Values estimated by a neural network for real and hypothetical materials (not calculations)

KLuS2 (P63/mmc) was studied in ML-r²SCAN+rVV10 and r²SCAN, where its average energy of the polar longitudinal-optic modes equals 36 meV.
Within ML-r2SCAN, La₃Pt₂Al₄ (I4/mmm, #139) is found to have a predicted band gap including spin-orbit coupling of 0.0 eV.
an Ia3̄ Dy₂O₃(110)/P6̄m2 InSe(0001) stack was studied in ML-r²SCAN+rVV10, where its interfacial dipole energy equals -0.2 eV.
Within ML-r2SCAN, CaSn₄Ge (C2/m, #12) is found to have an imaginary part of the interband dielectric function at 0.5 eV of 126.
Within ML-r2SCAN, VCaZnGe (F4̄3m, #216) is found to have an imaginary part of the interband dielectric function at 1 eV of 21.
Mg₂Zr₄Co₂Ir₃Ru (I4/mmm, #139) was studied in ML-r2SCAN, where its imaginary part of the dielectric constant at a wavelength of 633 nm equals 20.
Within ML-r²SCAN+rVV10, F-43m YNiSb(110) on R-3m Sr3P2O8(01-12), fit 2 is found to have an interfacial dipole energy of 1.3 eV.
N₂₀H₁₀O₄ (P1̄, #2) was studied in ML-HSE06, where its predicted band gap including spin-orbit coupling equals 3.5 eV.
Ca₄AuZn₂ (I4/mmm, #139) was studied in ML-r2SCAN, where its abs. cross section per particle volume (small sphere in water, 700–1350 nm) equals 4.5 μm²/μm³.
Within ML-r2SCAN, zircon-type TmPO₄ is found to have a highest LO phonon frequency at Γ of 1179 1/cm.
CaMgNb₆Sn₈O₂₄ (Cm, #8) was studied in ML-r2SCAN, where its universal anisotropy equals 2.2.
Within ML-r²SCAN+rVV10, Pu₂Cl₅ (P2₁/m, #11) is found to have a transport spin polarization of 100 %.
LaCu3Se3 (R-3) was studied in ML-r²SCAN, of the electrons alone, at long wavelengths, where its Δn equals 0.25.
Within ML-r²SCAN shifted to the HSE06 gap, La2Bi2TiS8 (Cmc21) is found to have a n(0) of 3.0.
Within ML-r2SCAN, Sr3Pd4Zn2 (C2/m) is found to have an imaginary part of the interband dielectric function at 2 eV of 9.
Within ML-r2SCAN, La₂TiCo₃ (Cmmm, #65) is found to have a second-order elastic constant C44 of 23 GPa.